Properties predicted by machine learning (not calculations)

[ML-DFT-r2SCAN] Tl3NaTc2O8 (space group #12): hole density of states mass = 7.1 m_e
[ML-r2SCAN+rVV10] Ba2ZnBr6 (space group P21/c): hole density of states mass = 5.6 m_e
[ML-DFT-r2SCAN] YSiO (space group #166): hole density of states mass = 1.69 m_e
[ML-DFT-r2SCAN] PbAlF5 (space group #87): hole density of states mass = 6.4 m_e